Machine-learning estimates, not calculations

According to surrogate HSE06, Br migration by the vacancy mechanism in HfO2 (P21/c) (monoclinic, on O's site, paired with a vacancy of O, charge +3) has a migration barrier of 2.35 eV.

At the surrogate HSE06 level, a defect pair of a substitutional Ge impurity and the Mn interstitial (Ge_{Si}–Mnᵢ) in silicon-I shows a binding energy (positive if they attract) (Ge_Si(0) + Mn_i(+1) → Ge_Si–Mn_i(+1)) of 0.05 eV.

According to surrogate HSE06, a defect pair of a substitutional As impurity at the Ti site and a substitutional Ni impurity at the Ti site (As_{Ti}–Ni_{Ti}) in rutile titanium dioxide has a binding energy (positive if they attract) (As_Ti(-1) + Ni_Ti(-2) → As_Ti–Ni_Ti(-3)) of 0.04 eV.

At the ML-predicted HSE06 level, a defect pair of a substitutional Re impurity at the Si site and the Ni interstitial (Re_{Si}–Niᵢ) in beta-silicon carbide shows a binding energy (positive if they attract) (Re_Si(+2) + Ni_i(+1) → Re_Si–Ni_i(+3)) of -0.18 eV.

At the estimated HSE06 level, a defect pair of a substitutional In impurity at the Ca site and the H interstitial (In_{Ca}–Hᵢ) in CaF₂ (calcium fluoride) (Fm-3m, #225) shows a binding energy (positive if they attract) (Fermi level at the conduction band's bottom) of -0.18 eV.

At the estimated HSE06 level, a defect pair of an O-on-Al antisite defect and an Al vacancy (O_{Al}–V_{Al}) in θ-alumina (C2/m, #12) shows a binding energy (positive if they attract) (between neutral defects) of 3.18 eV.

At the ML-estimated HSE06 level, interstitial C diffusion in wurtzite zinc oxide (q = -2) shows a migration barrier of 1.59 eV.

According to ML-r2SCAN, migration of the Fe_{Zr}–V_{Zr} pair in tetragonal zirconia (q = -3) has a migration barrier of 3.06 eV.

At the ML-estimated HSE06 level, a defect pair of the Co interstitial and the Cr interstitial (Coᵢ–Crᵢ) in rhombohedral perovskite lanthanum aluminate (remark: shallow levels aren't counted) shows a transition level above valence band (0/-1) of 4.99 eV.

At the surrogate HSE06 level, a defect pair of a substitutional Cl impurity at the O site and the Ni interstitial (Cl_{O}–Niᵢ) in bixbyite indium oxide shows a binding energy (positive if they attract) (between neutral defects) of 0.06 eV.

According to ML-predicted r2SCAN, P migration by the interstitial mechanism in Y2O3 (Ia-3) (bixbyite, charge -1) has a migration barrier of 1.39 eV.

At the surrogate r2SCAN level, Ta migration by the interstitial mechanism in WS2 (P63/mmc) (bulk 2H, charge +2) shows a migration barrier of 1.53 eV.